To the reader: each result here is what a machine-learned model estimates the named functional would give, not a calculation or measurement. Some random noise has been added.

According to estimated r2SCAN meta-GGA, the impurity-modified work of separation for Al(111) deposited over 11.2 O atoms per square nanometre on MoO₂(010) (remark: not checked against measurements) equals 1.6 J/m2.
In the estimated r2SCAN meta-GGA description of Nb(110)/Si-terminated La₂SiO₅(010) with Cr at an areal density of 4.0 nm^-2 between film and substrate (remark: not checked against measurements), the relaxed work of adhesion is 0.90 J/m2.
The relaxed separation work for AlF₃(011̄2) coated with Pt₃Sn(111), with 0.15 ML of S at the boundary (remark: not checked against measurements), according to estimated r2SCAN meta-GGA, is about 0.1 J/m2.
Turning to Pt₃Sn(111) deposited over Cl at 6.7 atoms per nm² on Pd-terminated PdCoO₂(0001) (remark: this method has passed no lab check, and failed one on pairs that react), the estimated r²SCAN+rVV10 relaxed work of separation (cost per unit area of detaching the film, with the impurity on the more favourable face) amounts to 0.66 J/m2.
The estimated r²SCAN+rVV10 prediction for the relaxed work of separation of C-terminated WC(0001) coated with Cu(001), with 6.8e14 F atoms per square centimetre at the boundary (remark: this method has passed no lab check, and failed one on pairs that react) is 1.7 J/m2.
The estimated r²SCAN+rVV10 functional places the relaxed film-substrate work of separation for a layer of Rh(111) on a substrate of Sr-terminated SrHfO₃(101) with 9.0 atoms/nm² of B sandwiched between them (remark: this method failed a lab check: a work of adhesion's change between two substrates) at about 2.6 J/m2.
Result for Ni(111)/LaOBr(001) with S at a coverage of 0.60 ML between film and substrate (remark: this method failed a lab check: a work of adhesion's change between two substrates), estimated r²SCAN+rVV10 level, relaxed work of adhesion: about 0.5 J/m2.
We consider the Pt(001)-on-WO₃(001) interface carrying 2.8 atoms/nm² of S (remark: this method failed a lab check: a work of adhesion's change between two substrates), for which the estimated r²SCAN+rVV10 work of separation is 0.4 J/m2.
We report the estimated r2SCAN meta-GGA work of adhesion (energy per area to part the interface into relaxed surfaces, leaving the impurity where the energy is lower) for the NiAl(110)/Mo₂C(111) interface after the addition of 0.17 ML of O (remark: not checked against measurements) as about 1.8 J/m2.
For reference, the estimated r²SCAN+rVV10 interfacial work of separation for Ru(0001) bonded to Al₂SiO₅(001) with an amount of Ti equivalent to 0.80 ML in between (remark: this method failed a lab check: a work of adhesion's change between two substrates) is 2.5 J/m2.
According to estimated r²SCAN+rVV10, the work of separation (relaxed separated slabs minus the joined interface, per unit area, with the impurity on its preferred side) for the Co(0001)/quartz-structured SiO₂(0001) interface after the addition of N at 1/3 monolayer coverage (remark: this method failed a lab check: a work of adhesion's change between two substrates) equals 0.3 J/m2.
Estimated r2SCAN meta-GGA puts the work of separation after relaxation for an interface holding 10.6 atoms/nm² of H between Al(001) and VN(001) (remark: not checked against measurements) at 0.6 J/m2.
Result for In(101) deposited over H at a coverage of 0.83 ML on VSi-terminated V₃Si(001) (remark: this method has passed no lab check, and failed one on pairs that react), estimated r²SCAN+rVV10 level, work of separation after relaxation: about 1.2 J/m2.
